Estimates for ideal, clean interfaces

According to estimated r2SCAN+rVV10, the tetragonal NbP(101)/cubic YH2(111) interface has an interface separation energy of 2.6 J/m².

According to estimated r2SCAN+rVV10, the rhombohedral CaPtF6(01-12)/rhombohedral B6P(0001) interface has an interface separation energy of 1.6 J/m².

According to estimated r2SCAN+rVV10, the trirutile MgSb2O6(001)/tetragonal Ba2ZrO4(001) interface has an interface separation energy of 1.3 J/m².

At the estimated r2SCAN+rVV10 level, the hexagonal Y5Ge3(10-10)/hexagonal Tm(10-11) interface shows an interface separation energy of 2.4 J/m².

At the estimated r2SCAN+rVV10 level, the interface between Bi(0001) and TiSi2(001) (C54 structure) (remark: this method has passed no lab check, and failed one on pairs that react) shows a work of interfacial separation per unit area of 1 J/m².

According to estimated r2SCAN+rVV10, the hexagonal BaAg5(10-10)/B2 TiRe(100) interface has an interface separation energy of 2.8 J/m².

According to estimated r2SCAN+rVV10, P4/mmm CoPt(001) on Pnma SrNbO3(010) has an interface separation energy of 3 J/m².

According to estimated r2SCAN+rVV10, the AlB2-type YSi2(10-11)/B2 HoRh(110) interface has an interface separation energy of 2.5 J/m².